These calculated values have been blurred a little, so none is exact.

Next is the 1L phosphorene/1T-TaSe₂ interface, where approximate r²SCAN+rVV10 puts the ideal work of separation (unrelaxed) at about 0.47 J m-2.
For I41/amd Mg2NF(001) on C2/m BiS2(10-1), we find the approximate r²SCAN+rVV10 ideal work of separation (W_sep) to be 0.86 J m-2.
Turning to Be on B's site next to interstitial H in cubic BAs (F-43m), the approximate r2SCAN E(0/2-) - E_VBM amounts to 1.47 eV.
For a tellurium atom occupying a phosphorus lattice site in cubic GaP (remark: the host may rearrange around Te_P(-1); at or just beyond a band edge in HSE06), the E(+/-) - E_VBM expected from approximate HSE06 is about 2.7 eV.
